Rough figures, taken from calculations and perturbed at random

formula & space group & system & functional & remark & result \\
\hline
baddeleyite-type HfO2 & - & complex of C on the O site and a N atom occupying an O site & approximate HSE06 & C_O–N_O(+7) may not be converged; the host may rearrange around C_O(+6); C_O(+6) may not be converged; a level of C_O–N_O may be missing & association energy for C_O(+6) + N_O(+1) → C_O–N_O(+7) 0.35 eV \\
α-Al2O3 & - & single Al vacancy and Y at a site normally held by Al on neighbouring sites & approximate HSE06 & Y_Al–v_Al(+2) can rearrange into a lower defect; the host may rearrange around Y_Al–v_Al(+2); Y_Al–v_Al(+1) can rearrange into a lower defect; the host may rearrange around Y_Al–v_Al(+1); Y_Al–v_Al can rearrange into a lower defect & +2/+1 level, VBM-referenced 0.37 eV \\
hexagonal La2O3 & - & Cl on interstitial sites, q = -1 & approximate r2SCAN & In r2SCAN a form with the displaced host atom further from the guest, or the host further rearranged, lies up to 0.4 eV below the lowest compact form & migration barrier (within the (0 0 1) plane) 0.55 eV \\
fluorite-type NiSi2 & - & Mg_Ni–V_Ni pair & approximate r2SCAN & In r2SCAN the search met a form with two or more host atoms on other elements' sites, 2.6 eV under the path's top; The r2SCAN search in 96 sites also met a path whose top is at only about 3.5 eV & energy barrier for diffusion (excluding formation) (in all three dimensions) 4.22 eV \\
InGaZnO4 & P2/m & N_O-H_i pair, an ordered alloy & approximate HSE06 & - & binding energy, neutral complex from neutral partners 2.2 eV \\
4H-SiC & - & Sc-on-Si substitution and Cl at a site normally held by C side by side & approximate HSE06 & - & +1/0 level, VBM-referenced 2.81 eV \\
wurtzite GaN & P63mc & single S atom replacing N next to substitutional As on the N site & approximate HSE06 & - & binding energy (positive if they attract) (As_N(+1) + S_N(+1) → As_N–S_N(+2)) -0.39 eV \\
fluorite CaF2 & - & O_F-O_F pair & approximate HSE06 & - & binding energy (positive if they attract) (O_F(0) + O_F(0) → O_F–O_F(0)) 1.75 eV \\
rutile GeO2 & - & F_O-H_i complex & approximate HSE06 & at or just beyond a band edge in HSE06 & +2/0 ionization level above the VBM 3.91 eV \\
zinc-blende CdTe & - & F atom occupying a Te site & approximate HSE06 & - & energy of the +1/-1 transition above the valence band top 1.53 eV \\
SnO2 & - & Cl atom at an interstitial site, q = +1, rutile & approximate r2SCAN & - & migration barrier (along [0 0 1]) 0.56 eV \\
2H-AlN & - & Ca_Al-Y_Al complex & approximate HSE06 & - & binding energy (positive if they attract) (between neutral defects) 0.03 eV \\
Si-I & - & Te_Si substitution beside substitutional germanium on the silicon sublattice & approximate HSE06 & - & charge-neutral pair binding energy 0.02 eV \\
h-BN & P63/mmc & Be substituting for B and H at an interstitial site side by side & approximate HSE06 & - & energy lowering upon pairing, Be_B(-1) + H_i(-1) → Be_B–H_i(-2) -0.85 eV \\
bulk 2H-WS2 & - & 1NN complex of a single N atom replacing S with the H interstitial & approximate HSE06 & - & energy lowering upon pairing, N_S(-1) + H_i(+1) → N_S–H_i(0) 3.03 eV \\
SiGe & F-43m & Pd interstitial [0], ordered zinc-blende & approximate r2SCAN & - & migration barrier (in all three dimensions) 0.8 eV \\
β-Si3N4 & - & N vacancy beside a Ge atom occupying a Si site & approximate HSE06 & - & stabilization energy of the pair in Ge_Si(0) + v_N(-1) → Ge_Si–v_N(-1) 1.28 eV \\
HfZrO4 & Pc & C_O-F_O pair, an ordered alloy & approximate HSE06 & the host may rearrange around C_O–F_O(+7); C_O–F_O(+7) may not be converged; the host may rearrange around C_O–F_O(+5) & +7/+5 level, VBM-referenced 1.82 eV \\
anatase TiO2 & - & Sc_Ti + V_Ti complex in charge state -5 & approximate r2SCAN & The guest and the vacancy have formal charges of one sign, so they may repel, and be kept together only by the definition & migration barrier (within the (1 0 -1) plane) 3.15 eV \\
beta-Ga2O3 & C2/m & interstitial H atom paired with the N-on-O substitution at nearest-neighbour distance & approximate HSE06 & - & position of the +3/+2 level above the VBM 1.03 eV \\
monoclinic ZrO2 & P21/c & C on O's site next to Ca on Zr's site & approximate HSE06 & the host may rearrange around C_O–Ca_Zr(+1) & fixed-charge binding energy for C_O(+3) + Ca_Zr(-2) → C_O–Ca_Zr(+1) 1.95 eV \\
zinc-blende ZnTe & - & Zr_int carrying total charge +1, unpaired electrons: 3 & approximate r2SCAN & The search reached its limit of time before it had tried every likely hop, so a lower path is likelier than usual; If the spin changes on the way, to 1 unpaired electrons, the barrier in r2SCAN could be as low as 1.38 eV & long-range migration barrier (in all three dimensions) 2.33 eV \\
germanium & - & F_i interstitial beside a vacancy on the Ge site & approximate HSE06 & - & stabilization energy of the pair in v_Ge(0) + F_i(-1) → v_Ge–F_i(-1) 2.15 eV \\
wurtzite BeO & - & N_O–V_O pair in charge state +1 & approximate r2SCAN & - & rate-limiting migration barrier (within the (0 0 1) plane) 2.73 eV \\